crystal; space group; system; theory; remark; result
melt-quenched amorphous Zn0.72Sn0.15Al0.13O1.215; -; -; ML-r2SCAN+rVV10; a learned potential made the glass; material density 5.48 g/cc
BaBeCoF7; P2/c; -; ML-r2SCAN+U; -; hole eff. mass 25.8 m_e
Gd8O24Si7; P-1; -; ML-HSE06; -; predicted electronic band gap 3.54 eV
(132)-oriented In5PdRh6 surface; Cmmm; -; ML-r2SCAN; -; surface energy σ 1.48 J/m²
Li2SnSeS2; Cmc21; -; ML-HSE06; -; predicted electronic band gap 3.02 eV
LiMgB3C3; R-3c; Mg migration by the vacancy mechanism, path: the easiest; ML-r2SCAN on a learned potential's paths; -; migration energy barrier 1.03 eV
junction between InP and In0.1875Al0.0625Ga0.75As, strained to InP (001); -; -; ML-HSE06 with spin–orbit coupling; this method failed a lab check; valence band lineup (InP measured from In0.1875Al0.0625Ga0.75As) -0.52 eV
RaTi(BO3)2; R-3m; -; ML-r2SCAN; -; static dielectric constant ε0 19.5